Estimated by a model fitted to DFT

{"compound": "Pnma SrZrO3(010) on Pbca PdSe2(001)", "method": "ML-estimated r²SCAN+rVV10", "work of separation [J/m²]": 0.68}
{"compound": "TiN(100) (Fm-3m) grown on InTe(100) (Fm-3m)", "method": "ML-estimated r²SCAN+rVV10", "work of separation [J/m²]": 1}
{"compound": "Ta3AlC2(0001) (P63/mmc) grown on IrO2(100) (P42/mnm)", "method": "ML-estimated r²SCAN+rVV10", "work of separation [J/m²]": 5.36}
{"compound": "FeBO3(10-14) (R-3c) grown on RbCl(100) (Fm-3m)", "method": "ML-estimated r²SCAN+rVV10", "work of separation [J/m²]": 0.41}
{"compound": "HfMo2(100) (Fd-3m) grown on Nb3Pt(100) (Pm-3n)", "method": "ML-estimated r²SCAN+rVV10", "work of separation [J/m²]": 6.06}
{"compound": "Sn(101) (I41/amd) grown on PtCoO2(0001) (R-3m)", "method": "ML-estimated r²SCAN+rVV10", "work of separation [J/m²]": 4.19}
{"compound": "Pm-3m BaMoO3(111) on P-3m1 Sb2Te(0001)", "method": "ML-estimated r²SCAN+rVV10", "work of separation [J/m²]": 1.43}
{"compound": "Im-3m Nb(110) on I41/amd Mo2N(101)", "method": "ML-estimated r²SCAN+rVV10", "work of separation [J/m²]": 4.73}